According to ML-r²SCAN+rVV10 with HSE06 band edges, the La_Sr defect in Sr₂MgBeAuS₅ (Pc, No. 7) (defect formation energy minimized over growth conditions) (remark: further charges may be stable) has a defect formation energy E^f for a mid-gap Fermi level of 0.27 eV. According to ML-r²SCAN+rVV10 with HSE06 band edges, the Br_S defect in Ca₃Y₂S₆ (C2/m, No. 12) (defect formation energy minimized over growth conditions) (remark: further charges may be stable) has a defect formation energy E^f for a mid-gap Fermi level of -0.93 eV. At the ML-r²SCAN with HSE06 band edges level, the F_O defect in La₂Pd₂O₅ (P4₂/m, No. 84) (defect formation energy minimized over growth conditions) (remark: further charges may be stable) shows a defect formation energy E^f for a mid-gap Fermi level of 1.08 eV. At the ML-r²SCAN with HSE06 band edges level, the Al_Mg defect in MgGa₂SiN₄ (I-42m, No. 121) (defect formation energy minimized over growth conditions) (remark: further charges may be stable) shows a defect formation energy E^f for a mid-gap Fermi level of -0.40 eV. At the ML-r²SCAN with HSE06 band edges level, the Mg_Al defect in Al₈BiP₇ (F-43m, No. 216) (defect formation energy minimized over growth conditions) (remark: further charges may be stable) shows a defect formation energy E^f for a mid-gap Fermi level of 0.95 eV. At the ML-r²SCAN with HSE06 band edges level, the V_Na defect in NaGeSbO₅ (C2/c, No. 15) (defect formation energy minimized over growth conditions) (remark: further charges may be stable) shows a defect formation energy E^f for a mid-gap Fermi level of 1.49 eV. At the ML-r²SCAN+rVV10 with HSE06 band edges level, the Ga_As defect in gallium monoarsenide (GaAs) (F-43m, No. 216) (defect formation energy minimized over growth conditions) (remark: further charges may be stable) shows a defect formation energy E^f for a mid-gap Fermi level of 1.26 eV. At the ML model of the study of a defect (r²SCAN+rVV10, against HSE06's band edges) level, the Mgᵢ defect in Sc₂TeS₂ (Immm, No. 71) (remark: further charges may be stable) shows an E_f(defect) at EF = (EV + EC)/2 for the most favorable chemical potentials of -0.42 eV. At the ML-r²SCAN with HSE06 band edges level, the O_N defect in trisilicon tetranitride (Si₃N₄) (P31c, No. 159) (defect formation energy minimized over growth conditions) (remark: further charges may be stable) shows a defect formation energy E^f for a mid-gap Fermi level of 1.64 eV. According to ML-r²SCAN+rVV10 with HSE06 band edges, the S_Se defect in AgGaP₂Se₆ (P-31c, No. 163) (defect formation energy minimized over growth conditions) (remark: further charges may be stable) has a defect formation energy E^f for a mid-gap Fermi level of 0.03 eV. At the ML-r²SCAN+rVV10 with HSE06 band edges level, interstitial H in Mg2CdZnSe4 (I-42m) (in the growth that favours it most) (remark: further charges may be stable) shows a defect formation energy E^f for a mid-gap Fermi level of 1.75 eV. According to ML-r²SCAN+rVV10 with HSE06 band edges, the Nb_Cu defect in Cu₂CdSiTe₂Se₂ (Fmm2, No. 42) (defect formation energy minimized over growth conditions) (remark: further charges may be stable) has a defect formation energy E^f for a mid-gap Fermi level of 3.36 eV.